- Pt3Sn(111) on TaN-ended TaN(11−21) (ε-TaN structure): ML-r2SCAN+rVV10 (remark: this method failed a lab check) ideal work of separation 3.12 J/m^2
- KAl3SnP4 (space group R3m), Dy_K defect: ML-r2SCAN+rVV10 with HSE06 band edges (remark: further charges may be stable; 4f levels left out) acceptor ionization energy (−/0) 1.64 eV
- amorphous Ca85La15 oxide: ML-r2SCAN+rVV10 (remark: a learned potential made the glass) volumetric mass density 3.50 g/cm^3
- glassy Te36Se29Ge14Al14As7: ML-r2SCAN+D3 (remark: a learned potential made the glass) predicted energy gap excluding band tails 1.26 eV